Surrogate-model predictions

Task: estimate the ML-r2SCAN+rVV10 result for Rh(111) on Ta-ended TaB2(0001) (aluminium diboride structure) (remark: this method has passed no lab check, and failed one on pairs that react).
Answer: work of interfacial separation per unit area 6.21 J/m^2